Machine-learning estimates, not calculations

Q: What does estimated r²SCAN+rVV10 give for Fm-3m ThN(100) on P63/mmc LiO(10-12) (remark: this method failed a lab check: work of separation)?
A: The work of separation (WoS) is 6.52 J/m2.

Task: estimate the estimated r²SCAN+rVV10 result for Fe3Al2Si4(010) deposited on TiB2(10-12).
Answer: work of separation (WoS) 3.45 J/m2

Q: What does estimated r²SCAN+rVV10 give for ZrB2(10-11) deposited on RbDyS2(10-14) (remark: this method failed a lab check: work of separation)?
A: The work of separation (WoS) is 1.36 J/m2.

Q: What does estimated r²SCAN+rVV10 give for Pd(110) deposited on Mo2B(211)?
A: The work of separation (WoS) is 4.38 J/m2.

Task: estimate the estimated r²SCAN+rVV10 result for Zn(0001) on top of AlPO4(10−12) (remark: this method failed a lab check: a work of adhesion's change between two substrates).
Answer: interfacial cleavage energy 0.28 J/m2

Q: What does estimated r²SCAN+rVV10 give for I4/mcm Ir3Si(101) on P-6m2 MoC(10-10)?
A: The work of separation (WoS) is 4.32 J/m2.

Task: estimate the estimated r²SCAN+rVV10 result for I4/mmm Ca4As2O(001) on P42/nmc HfO2(001).
Answer: work of separation (WoS) 0.94 J/m2

Q: What does estimated r²SCAN+rVV10 give for Pm-3m ScPd3(111) on Pm-3m VIr3(110)?
A: The work of separation (WoS) is 4.04 J/m2.

Q: What does estimated r²SCAN+rVV10 give for hexagonal NbN(10-11) deposited on Cu2GeTe3(121)?
A: The work of separation (WoS) is 2.38 J/m2.

Task: estimate the estimated r²SCAN+rVV10 result for Ar(100) deposited on SrTiO3(100).
Answer: work of separation (WoS) 0.18 J/m2

Task: estimate the estimated r²SCAN+rVV10 result for Ti2N(110) deposited on Ag(110).
Answer: work of separation (WoS) 3.01 J/m2

Q: What does estimated r²SCAN+rVV10 give for Pnma Ba3GeO(010) on Fm-3m KF(100)?
A: The work of separation (WoS) is 0.42 J/m2.